According to ML-hybrid DFT (HSE06), GdI2Cl [C2/m] has a predicted band gap including spin-orbit coupling of 3.53 eV.
According to ML-r2SCAN+U+rVV10 shifted to the HSE06 gap, Ra2V3Br8 [C2/m] has a Δn (long-wavelength limit) of 0.0267.
According to ML-r2SCAN+rVV10, BaYAgTe3 [P2_1/m] has a CB1–CB2 separation of 0.43 eV.
According to ML-r2SCAN+U shifted to the HSE06 gap, NaGdZn6Ni12O32 [P1] has a direct absorption coefficient at 589 nm of 0.1 per μm.